Approximate values from a learned model:

The (10-10) surface plane of Rh3O3N (R-3m) was studied in ML-r²SCAN+rVV10, where its VBM depth below vacuum equals 5.05 eV.
Within ML-r2SCAN, the neutral Va_Tb defect in Tb4MgIr (F-43m) (Tb-rich) is found to have an energy of formation of 1.95 eV.
Within ML-r²SCAN+rVV10, cubic YH2(110) grown on cubic SrTiO3(110), lattice match 2 (remark: this method failed a lab check) is found to have an ideal work of separation of 1.63 J/m².
Within ML-r2SCAN, the a-SiO2/a-HfO2 heterostructure with a ternary oxide interlayer of 75 cation% Pr and 25 cation% Nb (remark: a learned potential made the glass; this method failed a lab check; the HfO2 is largely crystalline) is found to have a shift in threshold voltage of -0.463 V.
S3O4 (P3121) was studied in ML-r²SCAN+rVV10, where its estimated E_g equals 1.96 eV.
ordered NdZnSnAs1.5P5.5 (P1) was studied in ML-r²SCAN+rVV10, where its mean κ_lat at 300 K with no phonon–isotope scattering (r2SCAN phonon BTE) equals 3.8 W/(m K).
The (10-10) surface plane of InP (P63/mmc) was studied in ML-r2SCAN, where its E_vac − E_F equals 4.62 eV.
amorphous Hf0.84Bi0.11Zr0.05O1.37N0.39 was studied in ML-r²SCAN with HSE06's shift (remark: a learned potential made the glass; this method failed a lab check), where its estimated Tauc gap equals 3.52 eV.
1L Bi2Te3/Ag(100) was studied in ML-r²SCAN+rVV10 with HSE06 band edges (remark: this method failed a lab check), where its electron barrier height equals -0.81 eV.
ordered Sr0.5Ca0.5Zn2F6 (I-4) was studied in ML-r²SCAN+rVV10, where its bulk modulus equals 81 GPa.
BaMg14Ga6Cu12N2 (C2) was studied in ML-r2SCAN, where its Drude plasma frequency equals 3.29 eV.
Within ML-r2SCAN, amorphous SiO2/HfO2 with an oxide layer of 50% Eu and 50% La (remark: a learned potential made the glass; this method failed a lab check; the HfO2 is largely crystalline) is found to have a shift in threshold voltage of -0.547 V.
Ti7NbBi4As4 (I-4) was studied in ML-r2SCAN, where its Drude plasma frequency equals 1.73 eV.
Within ML-r2SCAN, Hf2Sc6Ti3C6Cl3O2 (C2/m) is found to have a bulk modulus of 128 GPa.
The Va_Ga defect in Ag3InGa2Se6 (I-4) was studied in ML-HSE06 (remark: further charges may be stable), where its ε(0/−) − E_v equals 0.49 eV.
amorphous GeO2 on SiGe was studied in ML-r²SCAN with hybrid band edges (remark: a learned potential made the glass; this method failed a lab check), where its conduction band offset of GeO2 with respect to SiGe equals 0.92 eV.